Surrogate-model predictions

ML-predicted HSE06 run on Hf0.5Zr0.5O2 in hafnia's polar orthorhombic form, with Hf and Zr in alternate (001) planes, Cd on the Zr sublattice with Ti at a site normally held by Zr as its nearest neighbour finished: complex binding energy, Cd_Zr(+1) + Ti_Zr(+1) → Cd_Zr–Ti_Zr(+2) = 0.29 eV
ML-HSE06 run on monoclinic HfO2, Nb at a site normally held by Hf and an extra Cu atom between lattice sites side by side finished: complex binding energy for total charge 0 = 0.75 eV
ML-estimated HSE06 run on wurtzite ZnO in P63mc, substitutional C on the O sublattice next to In replacing a Zn atom finished: binding energy for E_F pinned at the valence band's top = -1.47 eV
estimated HSE06 run on HfSiO4 in I41/amd, Ta occupying one Si site and substitutional Al on the Hf site on neighbouring sites finished: binding energy when E_F lies at mid-gap = 0.81 eV
ML-HSE06 run on hexagonal GaN, extra, interstitial N atom beside a Ca atom occupying a Ga site finished: neutral complex dissociation energy = 2.41 eV
ML-HSE06 run on 4H-SiC in P63mc, S-on-C substitution in the first coordination shell of S occupying one C site finished: binding energy (positive if they attract) (Fermi level at the conduction band's bottom) = 0.27 eV
ML-estimated HSE06 run on alpha-quartz GeO2 in P3121, first-neighbour pair formed by one Ti atom in place of a host Ge atom and a single K interstitial finished: binding energy (attraction positive) for Ti_Ge(0) + K_i(+1) → Ti_Ge–K_i(+1) = 0.19 eV
estimated HSE06 run on cubic InP in F-43m, La on In's site next to Si on In's site finished: pair binding energy at total charge +1 = 0.15 eV
ML-estimated HSE06 run on wurtzite AlN in P63mc, Mn substituting for Al beside Ca on the Al site finished: neutral-state association energy = 1.13 eV
ML-estimated HSE06 run on crystalline InGaZnO4, with Ga and Zn ordered in rows, S_O substitution paired with S at an O site finished: neutral binding energy = 0.13 eV
ML-estimated HSE06 run on ZB GaAs, Si-on-Ga substitution directly beside an interstitial Li atom finished: binding energy with the Fermi level at the conduction band's bottom = -0.13 eV
estimated HSE06 run on α-Al2O3, Be replacing an Al atom next to a Li atom occupying an Al site finished: fixed-charge binding energy (q = +1) = 0.98 eV